ML-r²SCAN gives Fe$_{0.64}$Si$_{0.29}$P$_{0.07}$ amorphous alloy (remark: a learned potential made the glass; the modulus is about 15% above a fully relaxed glass's) a Young modulus of 168 GPa.